# Neural-network predictions for known or invented materials

Calculations on Si5CuGa4 [P4/mmm] with ML-r²SCAN yield a visible light transmission (VLT) through a 10 nm film of 14.2 %. Calculations on Ca₂Zn₅Mn [Cmcm] with ML-r²SCAN yield a visible light transmission (VLT) through a 10 nm film of 27.2 %. Calculations on Ca₃Mg₁₁AlGe₃Pt₄ [Pmmm] with ML-r²SCAN yield a visible light transmission (VLT) through a 10 nm film of 27.5 %. With ML-r²SCAN, we obtain for LaPd₄Ag [Cmmm] a visible light transmission (VLT) through a 10 nm film of 22.7 %. With ML-r²SCAN, we obtain for Mg2WFe5B2 [P4/mbm] a visible light transmission (VLT) through a 10 nm film of 22.3 %. Calculations on Ti13Cr2BiP2 [P4/mmm] with ML-r²SCAN yield a visible light transmission (VLT) through a 10 nm film of 21.6 %. With ML-r²SCAN+rVV10, we obtain for Y₂₀In₂Te₇AsS₉ [P4/mmm] a visible light transmission (VLT) through a 10 nm film of 53.9 %. With ML-r²SCAN+rVV10, we obtain for Na₄TlSe₃ [Imm2] a visible light transmission (VLT) through a 10 nm film of 75.4 %. With ML-r²SCAN, we obtain for In₄CN₂O [I4/mmm] a visible light transmission (VLT) through a 10 nm film of 56.3 %. With ML-r²SCAN+rVV10, we obtain for Ba2Pd2Bi3 [Cmcm] a visible light transmission (VLT) through a 10 nm film of 32.8 %. Calculations on Au₂TaGa [P4/mmm] with ML-r²SCAN yield a visible light transmission (VLT) through a 10 nm film of 22.9 %. With ML-r²SCAN, we obtain for Tm₁₀V₃Pt₉ [R3̄m] a visible light transmission (VLT) through a 10 nm film of 26.8 %.